Compound  Method  Interface energy [J/m²]
ScB2 on AlN(10-10)  ML-r²SCAN  2.34
PdCu–3C-SiC(001) interface  ML-r²SCAN  0.67
Ni2Ga3–diamond(110) interface  ML-r²SCAN  4.28
TiIr3–6H-SiC(000-1) interface  ML-r²SCAN  1.25
La2Ni3–InAlP2(001) interface  ML-r²SCAN  -1.98
Hf5Sn3–CdSe(000-1) interface  ML-r²SCAN  -0.34
PdSn–H-terminated diamond(111) interface  ML-r²SCAN  -0.04
Y3Ge5–β-Ga2O3(100) interface  ML-r²SCAN  -3.19
TiIr on InP(110)  ML-r²SCAN  0.50
YPb2–Si(001) interface  ML-r²SCAN  0.46
YIn3–Si(001) interface, with Ba segregated at the interface  ML-r²SCAN  0.51
InP3 on ZnO(0001)  ML-r²SCAN  0.78
Ti2Ga3–GaP(001) interface  ML-r²SCAN  0.67
NbZn3 on InAlAs2(110)  ML-r²SCAN  1.00
V3Rh–GaP(110) interface  ML-r²SCAN  0.68
ScRh3–N-terminated diamond(001) interface  ML-r²SCAN  2.75
TaCr2 on Ge(110)  ML-r²SCAN  0.97
V3Pd on ZnS(001)  ML-r²SCAN  0.66
PtIn2–Ga2AsP(110) interface  ML-r²SCAN  0.99
Mg2Au–Ga2AsSb(001) interface  ML-r²SCAN  0.44
ZrH–Si(001) interface, with Pt segregated at the interface  ML-r²SCAN  -0.55
NbH2–Si(001) interface  ML-r²SCAN  1.11
WRh3–InGaAs2(110) interface  ML-r²SCAN  0.70
YGa–ZnO(000-1) interface  ML-r²SCAN  -4.94
Ir2P–BeTe(001) interface  ML-r²SCAN  0.97
WN–AlN(000-1) interface  ML-r²SCAN  -0.14
Cr3Si on GaAs(001)  ML-r²SCAN  2.12
Sc3Si5 on H-terminated diamond(110)  ML-r²SCAN  0.42
PtCoO2–Ge(111) interface  ML-r²SCAN  -1.96
CoAl–BeTe(110) interface  ML-r²SCAN  1.43
Ag3Sn–ZnS(001) interface  ML-r²SCAN  0.72
ScSb–AlN(0001) interface  ML-r²SCAN  1.48